Surrogate-model predictions

compound & system & theory & result \\
\hline
monoclinic HfO$_{2}$ & Fe–Te complex ($\mathrm{Fe_{i}}$–$\mathrm{Te_{O}}$) & surrogate DFT-HSE06 & binding energy (positive if they attract) (Te_O(0) + Fe_i(+3) → Te_O–Fe_i(+3)) 0.73 eV \\
4H-SiC & Fe–Ti complex ($\mathrm{Fe_{i}}$–$\mathrm{Ti_{Si}}$) & ML-DFT-HSE06 & binding energy (positive if they attract) (Ti_Si(-1) + Fe_i(0) → Ti_Si–Fe_i(-1)) 0.79 eV \\
alpha-Al$_{2}$O$_{3}$ & Ti–Sn complex ($\mathrm{Ti_{Al}}$–$\mathrm{Sn_{Al}}$) & estimated DFT-HSE06 & binding energy (positive if they attract) (Sn_Al(+1) + Ti_Al(0) → Sn_Al–Ti_Al(+1)) 0.09 eV \\